V(Zr)^{×} in Zr2RhB5 (R-3m) (Zr-rich) was studied in ML-r²SCAN, where its formation energy equals 4.55 eV.
Within ML-r²SCAN, V(O)^{×} in Y6Ge15PdO41 (P-6m2) (O-rich) is found to have a formation energy of 2.31 eV.
V(Se) in TeSe (P1) was studied in ML-DD-RSH-CAM (remark: further charges may be stable), where its transition level above valence band (0/-1) equals 0.42 eV.
Within ML-r²SCAN with HSE06 band edges, interstitial O in BaHfWO6 (Pc) (remark: further charges may be stable) is found to have a transition level above valence band (+1/0) of 1.41 eV.
Within ML-HSE, the (0 0 1) surface of CsErSiS4 (P212121) (from the bulk band edges) (remark: 4f levels left out) is found to have an ionization potential of 4.29 eV.
the Re(10-10)/single-layer arsenene contact was studied in ML-r²SCAN+rVV10, where its unrelaxed work of separation equals 3.56 J/m².
Within ML-r²SCAN, Ag5Nb5V2 (C2/m) is found to have a formation energy of 0.12 eV/atom.
Zr8Si2Te (P-1) was studied in ML-r²SCAN, where its plasma frequency equals 1.97 eV.
Ti2Mn6Co3SnAs12O48 (P1) was studied in ML-r²SCAN+U, where its electron effective mass equals 3.4 m_e.
In0.125Al0.8125Ga0.0625N/In0.1875Al0.1875Ga0.625N, coherently strained to (0001)-oriented ZnO was studied in ML-HSE06 + SOC (remark: this method failed a lab check), where its electron barrier from the first layer into the second equals -0.85 eV.
Within ML-r²SCAN, N-terminated diamond(111) contacted by Hf2Si is found to have an interface energy of 4.09 J/m².
Within ML-r²SCAN+rVV10, Ba8P5 (C2/m) is found to have a formation energy of -1.13 eV/atom.
HfCo6B2Te2 (R-3m) was studied in ML-r²SCAN, where its shear modulus equals 46.0 GPa.
Within ML-r²SCAN, Ru3Mg on top of amorphous ZrO2 (remark: a learned potential made the glass) is found to have a unrelaxed work of separation of 2.64 J/m².
Within ML-r²SCAN+rVV10 with HSE06 band edges, Ag(110)/InSe(0001) (P63/mmc) (remark: this method failed a lab check) is found to have an electron barrier of -0.29 eV.
Within ML-r²SCAN, Sr2Cu2ThS5 (C2/m) is found to have a hole mass of 1.31 m_e.
Nb11WB12 (Amm2) was studied in ML-r²SCAN, quasi-harmonic to first order, where its mean linear thermal expansion at 300 K by r2SCAN equals 5.1 10⁻⁶/K.
A substitutional vanadium impurity at the Ga site in ordered Ga0.5Al0.5P (R3m) was studied in ML-HSE (remark: further charges may be stable), where its transition level above valence band (0/-1) equals 1.78 eV.
Within ML-HSE, K3SiHgH2F7 (P-1) is found to have an electronic permittivity of 2.17.
The (110) surface of Ca3Al2Hf2SiO12 (I-42d) (from the bulk band edges) was studied in ML-r²SCAN, where its ionization potential equals 6.64 eV.
Within ML-r²SCAN+rVV10, CsAg2VSe3S (P1) is found to have a bulk modulus of 19.7 GPa.
Within ML-r²SCAN+rVV10, Pnma BiF3(010) on Ibam SiSe2(110) (remark: this method failed a lab check) is found to have a work of separation of 0.18 J/m².
Within ML-HSE06 on a learned potential's paths, Zn vacancy hopping in zinc carbonate (Pnma) (ion charge: 2, path: the easiest) is found to have a migration barrier of 1.03 eV.
alpha-lithium hexafluorovanadate(III) was studied in ML-HSE, where its electronic permittivity equals 2.14.
Within ML-r²SCAN+rVV10, bilayer CrO2F2 (remark: this method failed a lab check) is found to have a work of separation of 0.248 J/m².
amorphous SiO2/HfO2 with a mixed-oxide dipole layer (75% U, 25% Sr) was studied in ML-r²SCAN (remark: a learned potential made the glass; this method failed a lab check; the HfO2 is largely crystalline), where its threshold shift equals -0.350 V.
Within ML-r²SCAN+rVV10 with HSE06 band edges, monolayer ZrS3 on Tl(10-10) (remark: this method failed a lab check) is found to have an electron barrier of 0.05 eV.
silicon titanium oxide glass (Ti/(Si+Ti) = 0.03) was studied in ML-r²SCAN (remark: a learned potential made the glass), where its static dielectric constant equals 3.82.
CuGaSe2(110) covered by NbSi2(10-10), lattice match 2 was studied in ML-r²SCAN+rVV10 (remark: this method failed a lab check), where its work of separation equals 1.57 J/m².
Ac2GaIn (R3m) was studied in ML-r²SCAN, where its bulk modulus equals 41.5 GPa.
Dy2CaSiO6 (P21/c) was studied in ML-HSE, where its electronic permittivity equals 3.64.
β-Al0.75In0.5Ga0.75O3/β-AlGa0.5In0.5O3, coherently strained to (010)-oriented β-Ga2O3 was studied in an ML model of a dielectric-dependent hybrid + SOC (remark: this method failed a lab check), where its hole barrier from the first layer into the second equals 0.09 eV.